Estimated by a model fitted to DFT

hexagonal TaN (tantalum nitride) [P-6m2], vacancy-mediated selenium diffusion on the nitrogen sublattice, WC-type by ML-DFT (r2SCAN) => migration barrier 5.23 eV
cubic Si [Fd-3m], Re_i migration, diamond-cubic, q = 0 by surrogate DFT (r2SCAN) => migration barrier 1.41 eV
WS2 [P63/mmc], Li migration by the interstitial mechanism, bulk 2H, charge +1 by ML-hybrid DFT (HSE06) => migration barrier 0.55 eV
SiC [F-43m], As migration by the vacancy mechanism, 3C, on C's site, paired with a vacancy of C, charge -1 by ML-DFT (r2SCAN) => migration barrier 4.2 eV
rhombohedral Al2O3 (aluminum oxide) [R-3c], W_i migration, corundum, q = +6 by estimated hybrid DFT (HSE06) => migration barrier 4.74 eV
cubic ZnTe (zinc telluride) [F-43m], Hf_i migration, zinc-blende, q = +2 by estimated DFT (r2SCAN) => migration barrier 1.22 eV
GaSb [F-43m], C migration by the interstitial mechanism, zinc-blende, charge +2 by estimated DFT (r2SCAN) => migration barrier 0.73 eV
cubic NiSi2 (nickel silicide) [Fm-3m], vacancy-mediated boron diffusion on the nickel sublattice, fluorite-type by ML-estimated DFT (r2SCAN) => migration barrier 2.5 eV
trigonal GeO2 [P3_121], B_i migration, α-quartz, q = +3 by estimated DFT (r2SCAN) => migration barrier 0.79 eV
hexagonal Ru [P6_3/mmc], vacancy-mediated sulfur diffusion on the ruthenium sublattice, hcp by estimated DFT (r2SCAN) => migration barrier 1.76 eV
hexagonal AlN (aluminum nitride) [P6_3mc], vacancy-mediated selenium diffusion on the nitrogen sublattice, wurtzite, q = -2 by surrogate hybrid DFT (HSE06) => migration barrier 5.02 eV
monoclinic Ga2O3 (gallium oxide) [C2/m], Ag_i migration, β-phase, q = +2 by ML-predicted hybrid DFT (HSE06) => migration barrier 0.34 eV
tetragonal TiO2 (titanium oxide) [P4_2/mnm], Ta_i migration, rutile, q = +5 by ML-estimated DFT (r2SCAN) => migration barrier 1.33 eV
cubic Y2O3 (yttrium oxide) [Ia-3], vacancy-mediated tungsten diffusion on the yttrium sublattice, bixbyite, q = 0 by estimated hybrid DFT (HSE06) => migration barrier 3.32 eV
cubic ZnSe (zinc selenide) [F-43m], S_i migration, zinc-blende, q = +1 by surrogate DFT (r2SCAN) => migration barrier 0.67 eV
cubic Ag [Fm-3m], vacancy-mediated platinum diffusion on the silver sublattice, fcc by ML-predicted DFT (r2SCAN) => migration barrier 0.9 eV